{"compound": "bilayer TlGeTe3", "method": "ML-r2SCAN+rVV10", "remark": "this method failed a lab check", "interfacial work of separation [J/m²]": 0.318}